Estimates, from a fitted model

# ML-estimated longitudinal sound velocity [km s⁻¹]; ML-estimated bulk modulus B [gigapascals]
Ba3Cr2(SiO4)3 | 6.0, 109
MoO3Zr | 7.0, 196
PdZrO | 5.6, 182
HoFe5Ga7 | 5.1, 127
ZrNiBi | 4.25, 110
Li2SbF5 | 3.77, 28.2
PBi | 3.08, 43.8
NiHfY | 3.83, 85
Co2Se2.25Te0.75 | 4.34, 82
GeO4Sr2 | 5.4, 88
CaTe2 | 3.69, 38.6
Ti2BS | 8.2, 164
hexagonal Ti3AlBP0.75N0.25 (P63/mmc, no. 194) | 8.5, 156
SCl2F12 | 2.68, 10.8
Zr2O3 | 7.1, 182
BaNi2As1.9P0.1 | 3.99, 65
Ca0.064Mg0.016Al1.99Zn0.74Fe0.18O4 | 8.8, 212
MgMnSb2Pd2 | 4.18, 82
Mo0.92Cr0.08 | 6.3, 258
WSn2Hg3K2O11 | 4.16, 92
GeC1.017Al0.0141Li0.0009 | 8.2, 184